C6H2O2Cl4 (#14) by ML-HSE06 => estimated band gap with spin-orbit coupling 4.0 eV
La2Ta2Al (#139) by ML-r²SCAN => formation energy with spin-orbit coupling 0.0 eV/atom
Ti2CuFe3 (P4/mmm) by ML-r²SCAN => unscreened plasma energy of free electrons 4.2 eV
non-crystalline TiRuAs (atomic ratio Ti:Ru:As = 53:15:32) by ML-r²SCAN+rVV10 (remark: a learned potential made the glass) => mean coordination 11
ordered Ba0.5Sr0.5Mg (#225) by ML-r²SCAN => Young's modulus 29 GPa
YRhAs2 (#129) by ML-r²SCAN => colour CIELAB (L*) 78
Cs2NaInF6 (Fm-3m) by ML-r²SCAN => volume 17 Å³/atom
SrLaAuSe3 (Pnma) by ML-r²SCAN and r²SCAN+rVV10 => refractive index 2.7
Ga2RhCu (#38) by ML-r²SCAN => states at Fermi level 0.31 per eV per atom
SrCoSnO4 (#74) by ML-r²SCAN+U shifted to the HSE06 gap => onset of direct absorption at 10 per μm 4.9 eV
Pb2Bi2S5 (P-3m1) by ML-r²SCAN+rVV10 and r²SCAN => electron polaron mass 0.32 m_e
Sr3TeS2 (#164) by ML-r²SCAN+rVV10 => vibrational free energy (50 K) 25 meV/atom
ZnS2O5 (#60), temp. 300 K by ML-r²SCAN => lattice thermal conductivity in 100 nm grains 1.6 W/(m K)
Ti2IrAl (#123) by ML-r²SCAN => states at the Fermi level 0.7 per eV per atom
Mg3Pd4V (#139) by ML-r²SCAN => reflectance (633 nm) 64 %
Zn4AgIn7 (#194) by ML-r²SCAN => interband ε2 (3 eV) 6.5